{"formula": "C2H10CdI4O2", "sg": "P21/c", "case": "(001)-oriented surface", "xc": "ML-r²SCAN+rVV10", "tensile surface stress averaged over directions [N/m]": 0.05}
{"formula": "SrV3", "sg": "R-3m", "case": "(11-20)-oriented surface", "xc": "ML-DFT (r2SCAN)", "tensile surface stress averaged over directions [N/m]": 0.62}
{"formula": "MgTi5O11", "sg": "Pnma", "case": "(100)-oriented surface", "xc": "ML-DFT (r2SCAN)", "tensile surface stress averaged over directions [N/m]": 0.94}
{"formula": "Ho3Al2Ge3", "sg": "Cmcm", "case": "(010)-oriented surface", "xc": "ML-DFT (r2SCAN)", "tensile surface stress averaged over directions [N/m]": 1.09}
{"formula": "Ga3Ge2", "sg": "I4/mmm", "case": "(100)-oriented surface", "xc": "ML-DFT (r2SCAN)", "tensile surface stress averaged over directions [N/m]": 0.77}
{"formula": "SrRuO5", "sg": "P21/c", "case": "(11-1)-oriented surface", "xc": "ML-DFT (r2SCAN)", "tensile surface stress averaged over directions [N/m]": 0.38}
{"formula": "NaAuSeS3", "sg": "P21/m", "case": "(10-2)-oriented surface", "xc": "ML-DFT (r2SCAN)", "tensile surface stress averaged over directions [N/m]": 0.05}
{"formula": "MnAs2F12", "sg": "P-1", "case": "(001) surface", "xc": "ML-r²SCAN+U+rVV10", "tensile surface stress averaged over directions [N/m]": 0.01}